{"formula": "melt-quenched amorphous GeSbS (atomic ratio Ge:Sb:S = 64:4:32)", "xc": "ML-r2SCAN+D3", "remark": "a learned potential made the glass", "energy of formation (E_form) [eV per atom]": -0.06}
{"formula": "amorphous Si84Sr16 oxide", "xc": "ML-r2SCAN meta-GGA", "remark": "a learned potential made the glass", "energy of formation (E_form) [eV per atom]": -2.98}
{"formula": "melt-quenched amorphous Te–Mg–O (30.1 at.% Te, 4.9 at.% Mg and 65 at.% O)", "xc": "ML-r2SCAN meta-GGA", "remark": "a learned potential made the glass", "energy of formation (E_form) [eV per atom]": -1.58}
{"formula": "melt-quenched amorphous Si–Ta–O–N (26.6 at.% Si, 7.1 at.% Ta, 57 at.% O and 9.3 at.% N)", "xc": "ML-r2SCAN meta-GGA", "remark": "a learned potential made the glass", "energy of formation (E_form) [eV per atom]": -2.59}
{"formula": "melt-quenched amorphous Ta–Si–Sr–O–N (16.9 at.% Ta, 11 at.% Si, 8.8 at.% Sr, 43.7 at.% O and 19.6 at.% N)", "xc": "ML-r2SCAN meta-GGA", "remark": "a learned potential made the glass", "energy of formation (E_form) [eV per atom]": -2.41}
{"formula": "amorphous As22Se78", "xc": "ML-r2SCAN+D3", "remark": "a learned potential made the glass", "energy of formation (E_form) [eV per atom]": 0.04}
{"formula": "melt-quenched amorphous La–Si–O–N (20.4 at.% La, 17.4 at.% Si, 56 at.% O and 6.2 at.% N)", "xc": "ML-r2SCAN meta-GGA", "remark": "a learned potential made the glass", "energy of formation (E_form) [eV per atom]": -3.20}
{"formula": "amorphous As54Ta41La5 oxide", "xc": "ML-r2SCAN meta-GGA", "remark": "a learned potential made the glass", "energy of formation (E_form) [eV per atom]": -2.43}